Machine-learning estimates, not calculations

We ran surrogate HSE06 hybrid DFT on the boron–silicon complex (B_Al–Si_Al) in theta-alumina in C2/m, No. 12 and found that its Eb for B_Al^{0} + Si_Al^{1+} → (B_Al-Si_Al)^{1+} (> 0 is attractive) is 0.07 eV.

When Si on Ge's site next to interstitial Na in alpha-quartz GeO2 in P3121 is calculated with estimated HSE06 hybrid DFT, the Eb for neutral pair from neutral constituents (> 0 is attractive) is 0.06 eV.

We ran ML-HSE06 hybrid DFT on the calcium–antimony complex (Ca_Y–Sb_Y) in cubic yttrium oxide and found that its Eb for Ca_Y^{1-} + Sb_Y^{2-} → (Ca_Y-Sb_Y)^{3-} (> 0 is attractive) is -0.35 eV.

When the tantalum–oxygen complex (Ta_B–O_i) in hexagonal boron nitride is calculated with estimated HSE06 hybrid DFT (remark: shallow levels aren't counted), the (2+/1+) level relative to the valence band maximum is 0.9 eV.

When the phosphorus–titanium complex (P_O–Ti_Hf) in monoclinic hafnium oxide is calculated with surrogate HSE06 hybrid DFT, the Eb for P_O^{5+} + Ti_Hf^{0} → (P_O-Ti_Hf)^{5+} (> 0 is attractive) is 1.23 eV.

We ran ML-predicted r2SCAN meta-GGA on diffusion of oxygen-site iodine via oxygen vacancies in tetragonal titanium dioxide (TiO2) in I4_1/amd, No. 141 (anatase, q=+3) and found that its migration barrier is 2.23 eV.

When diffusion of oxygen-site sulfur via oxygen vacancies in tetragonal hafnium silicate (HfSiO4) in I4_1/amd, No. 141 (zircon-type, q=-2) is calculated with ML-r2SCAN meta-GGA, the migration barrier is 4.48 eV.

We ran ML-estimated HSE06 hybrid DFT on the molybdenum–scandium complex (Mo_La–Sc_La) in A-lanthanum oxide (remark: shallow levels aren't counted) and found that its (2+/1+) level relative to the valence band maximum is 2.5 eV.

When the scandium–potassium complex (Sc_Si–K_i) in beta-silicon nitride is calculated with surrogate HSE06 hybrid DFT (remark: shallow levels aren't counted), the (0/2−) level relative to the valence band maximum is 5.29 eV.

When the palladium–carbon complex (Pd_C–C_i) in 3C-silicon carbide in F-43m, No. 216 is calculated with ML-estimated HSE06 hybrid DFT, the Eb for Pd_C^{0} + C_i^{1+} → (Pd_C-C_i)^{1+} (> 0 is attractive) is 2.46 eV.

We ran ML-estimated HSE06 hybrid DFT on the zinc–arsenic complex (Zn_Ga–As_i) in gallium arsenide (GaAs) (remark: shallow levels aren't counted) and found that its (0/1−) level relative to the valence band maximum is 1.19 eV.

When the nitrogen–copper complex (N_O–Cu_i) in α-tin monoxide is calculated with ML-estimated HSE06 hybrid DFT, the Eb for N_O^{1-} + Cu_i^{1+} → (N_O-Cu_i)^{0} (> 0 is attractive) is 0.55 eV.